{"compound": "a-Ga14Te79S7 (at.%)", "method": "ML-r2SCAN+D3", "remark": "a learned potential made the glass", "predicted gap without tail states [eV]": 0.91}
{"compound": "a-AlO0.8N0.47", "method": "ML-DFT (r2SCAN)", "remark": "a learned potential made the glass", "predicted gap with tail states [eV]": 2.91}
{"compound": "a-As14Se28S58 (at.%)", "method": "ML-hybrid DFT (HSE06)", "remark": "a learned potential made the glass", "predicted gap without tail states [eV]": 2.65}
{"compound": "amorphous Ta46Si41Al8Y5 oxynitride with 17% N", "method": "ML-DFT (r2SCAN)", "remark": "a learned potential made the glass", "predicted gap with tail states [eV]": 2.90}
{"compound": "a-Si0.49Al0.39Sr0.12O1.29N0.26", "method": "ML-DFT (r2SCAN)", "remark": "a learned potential made the glass", "predicted gap with tail states [eV]": 3.63}
{"compound": "a-Ge18As28Sb27Te10S17 (at.%)", "method": "ML-hybrid DFT (HSE06)", "remark": "a learned potential made the glass", "predicted gap without tail states [eV]": 1.44}
{"compound": "a-(Y2O3)0.387(Al2O3)0.21(SiO2)0.319(La2O3)0.084", "method": "ML-DFT (r2SCAN)", "remark": "a learned potential made the glass", "predicted gap with tail states [eV]": 4.36}
{"compound": "a-Si0.34La0.32Al0.28Ti0.06O1.41N0.19", "method": "ML-DFT (r2SCAN)", "remark": "a learned potential made the glass", "predicted gap with tail states [eV]": 3.09}